Estimates for ideal, clean interfaces

compound  method  remark  work of separation W_sep [J m-2]
YAg(110)/TbMg(100) junction  ML-predicted r2SCAN+rVV10  -  2.14
N-terminated ε-TaN-type TaN(112̄1) with a Ca(001) overlayer  ML-predicted r2SCAN+rVV10  this method has passed no lab check, and failed one on pairs that react  2.41
Cu₃Sn(001)/Ti₂GaC(0001) junction  ML-predicted r2SCAN+rVV10  -  3.56
Fm-3m Pt(100) on Fm-3m Co2FeAl(100)  ML-predicted r2SCAN+rVV10  -  5.96